Estimated by a model fitted to DFT

Gd3GaO6 (110) (Cmc21) deposited on K3OI (110) (Pm-3m); estimated r2SCAN+rVV10; separation work: 1.1 J/m^2
AuSn (10-10) (P63/mmc) deposited on ZrSiS (001) (P4/nmm); estimated r2SCAN+rVV10; separation work: 0.6 J/m^2
P63/mmc Co(0001) on P6/mmm NbB2(10-11); estimated r2SCAN+rVV10; separation work: 4.2 J/m^2
RuS2 (100) (Pa-3) deposited on CoCr2O4 (100) (Fd-3m); estimated r2SCAN+rVV10; separation work: 1.8 J/m^2
R-3m Y2C(0001) on I4/mcm CuAl2(110); estimated r2SCAN+rVV10; separation work: 2.5 J/m^2
Cd (0001) on top of Sr-terminated SrHfO3 (010) (orthorhombic perovskite structure); estimated r2SCAN+rVV10 (remark: this method failed a lab check: a work of adhesion's change between two substrates); ideal work of separation (W_sep): 0.7 J/m^2
R-3 BaSnF6(01-12) on Cmcm SnSe(111); estimated r2SCAN+rVV10; separation work: 0.3 J/m^2
Mo2GaC (0001) (P63/mmc) deposited on K (100) (Im-3m); estimated r2SCAN+rVV10; separation work: 1.1 J/m^2